Machine-learning estimates, not calculations

Compound	Theory	Remark	Work of separation [J/m²]
R3̄m RbYS₂(112̄0) with a Fm3̄m HfN(100) overlayer	estimated r2SCAN+rVV10	this method failed a lab check: work of separation	0.84
Au(111) on RhSi(110) (FeSi type)	estimated r2SCAN+rVV10	this method has passed no lab check, and failed one on pairs that react	2.5
P6̄2m Pd₂Ge(101̄0) with a P6/mmm HfB₂(112̄0) overlayer	estimated r2SCAN+rVV10	-	3.38
Cmcm TaB(010) with a P3̄1c Ti₆O(101̄0) overlayer	estimated r2SCAN+rVV10	-	4.89
P6₃/mmc Mg(101̄1) with an I4₁md NbP(001) overlayer	estimated r2SCAN+rVV10	-	2.83
Cmcm ZrSi₂(010) with a Pnma Ir₂Si(010) overlayer	estimated r2SCAN+rVV10	-	4.87
P3̄1m Ta₂N(101̄0) with an Immm Ti₃B₄(001) overlayer	estimated r2SCAN+rVV10	-	3.49
R3̄m Bi₄Se₃(0001) with a Fd3̄m TiW(100) [bcc (100)] overlayer	estimated r2SCAN+rVV10	-	2.66